Surrogate-model predictions

Formula & Space group & Case & Method & Result \\
\hline
anatase (TiO2) & - & Ag on Ti's site next to interstitial Li & ML-predicted HSE06 & binding energy with the Fermi level at mid-gap 0.62 eV \\
monoclinic HfO2 & - & substitutional Ni on the Hf sublattice next to a S_O substitution & surrogate HSE06 & binding energy of the complex formed via Ni_Hf(0) + S_O(+2) → Ni_Hf–S_O(+2) 3.96 eV \\
β-Si3N4 & - & nearest-neighbor pair of P in place of one Si atom and a Be_Si substitution & ML-estimated HSE06 & binding energy (attraction positive) for Be_Si(0) + P_Si(+1) → Be_Si–P_Si(+1) 0.4 eV \\
4H-SiC & P63mc & Be on the Si sublattice next to an interstitial Li atom & ML-predicted HSE06 & binding energy (attraction positive) for Be_Si(-1) + Li_i(+1) → Be_Si–Li_i(0) 1.46 eV \\
wurtzite ZnO & - & Re on the Zn site next to Sn replacing a Zn atom & ML-estimated HSE06 & binding energy with pair and constituents neutral 0.28 eV \\